| crystal | space group | theory | estimated VBM–CBM gap [eV] |
|---|---|---|---|
| Bi3CNCl2 | R3m | ML-HSE06 | 1.1 |